| formula | space group | system | method | E$_f$ [eV] |
|---|---|---|---|---|
| MoNi4P | P-62m | neutral Ni vacancy, Ni-rich | ML-r2SCAN | 0.78 |